ML-DFT (r2SCAN) gives Sn2TiHfO8 in P-1, no. 2 an electron density of states mass of 2.07 m_e.
ML-DFT (r2SCAN) gives Zr2Y2S7 in Imm2, no. 44 an electron density of states mass of 0.80 m_e.
ML-r2SCAN+rVV10 predicts that RbCs2SbCl6 in Fm-3m, no. 225 has an electron density of states mass of 2.11 m_e.
ML-DFT (r2SCAN) gives IrLi8O6 in R-3, no. 148 an electron density of states mass of 9.5 m_e.
ML-DFT (r2SCAN) gives BiLi2PSe4 in Pmn21, no. 31 an electron density of states mass of 0.83 m_e.
ML-DFT (r2SCAN) gives ScLiK2F6 in Fm-3m, no. 225 an electron density of states mass of 26.6 m_e.
ML-DFT (r2SCAN) predicts that Hf2N2Se in Immm, no. 71 has an electron density of states mass of 1.23 m_e.
ML-DFT (r2SCAN) predicts that Ba2RbTmO4 in P4/mmm has an electron density of states mass of 0.89 m_e.
ML-DFT (r2SCAN) predicts that Sn2MnO6 in P42/mnm has an electron density of states mass of 1.39 m_e.
ML-DFT (r2SCAN) predicts that OsCdTeO6 in P312, no. 149 has an electron density of states mass of 6.4 m_e.
ML-r2SCAN+rVV10 gives ZnCs2GeO4 in Fddd, no. 70 an electron density of states mass of 0.38 m_e.
ML-r2SCAN+rVV10 gives GdK3Po2As2SeS8 in C2/c, no. 15 an electron density of states mass of 0.95 m_e.
ML-r2SCAN+rVV10 predicts that C3H15Mo3N3Cl4 in P-1, no. 2 has an electron density of states mass of 10.2 m_e.
ML-r2SCAN+rVV10 predicts that C8H20Cl3GePd in Immm has an electron density of states mass of 6.9 m_e.
ML-DFT (r2SCAN) gives CsRb2HgSi6 in P21/c an electron density of states mass of 1.67 m_e.
ML-r2SCAN+U predicts that TiMg30Sr2BaO35 in P-1, no. 2 has an electron density of states mass of 14.4 m_e.